According to ML-r2SCAN+rVV10, orthorhombic K4Rb6Li5As5 (Cmcm, no. 63) has a mean lattice thermal conductivity with one isotope of each element at 300 K by the Boltzmann equation in r2SCAN of 0.59 W/(m K).
According to ML-r²SCAN, ZnSnSi4O10 (P4/ncc) has a mean lattice thermal conductivity with one isotope of each element at 300 K by the Boltzmann equation in r2SCAN of 1.40 W/(m K).
At the ML-r2SCAN+U level, trigonal BiTiSbO6 (P-31c, no. 163) (300 K) shows an isotopically pure lattice thermal conductivity of 2.81 W/(m K).
At the ML-r2SCAN+U level, monoclinic Tl2Ca2HfTa2O10 (P2_1/c, no. 14) (300 K) shows an isotopically pure lattice thermal conductivity of 1.50 W/(m K).
At the ML-r²SCAN level, orthorhombic Mg2In2Se5 (Pnnm, no. 58) (300 K) shows an isotopically pure lattice thermal conductivity of 1.63 W/(m K).
At the ML-r2SCAN+rVV10 level, tetragonal LiAl20Ag3S32 (P-42m, no. 111) (300 K) shows an isotopically pure lattice thermal conductivity of 2.74 W/(m K).
According to ML-r2SCAN+rVV10, tetragonal K4HfTe4 (P4_2/nmc, no. 137) (temperature: 300) has a mean lattice thermal conductivity with one isotope of each element at 300 K by the Boltzmann equation in r2SCAN of 0.47 W/(m K).
At the ML-r²SCAN level, Ca2LaNbO6 (P21/c) (at 300 K) shows an isotopically pure lattice thermal conductivity of 1.76 W/(m K).
According to ML-r2SCAN+rVV10, AuInS (P21/c) (at 300 K) has an isotopically pure lattice thermal conductivity of 8.0 W/(m K).
According to ML-r²SCAN, rhombohedral NaAuO6 (R-3, no. 148) (300 K) has an isotopically pure lattice thermal conductivity of 3.01 W/(m K).
According to ML-r²SCAN, monoclinic C10H6N2O4 (C2/c, no. 15) (300 K) has an isotopically pure lattice thermal conductivity of 2.09 W/(m K).
According to ML-r²SCAN, monoclinic CsAuTe3 (C2/c, no. 15) (temperature: 300) has a mean lattice thermal conductivity with one isotope of each element at 300 K by the Boltzmann equation in r2SCAN of 0.283 W/(m K).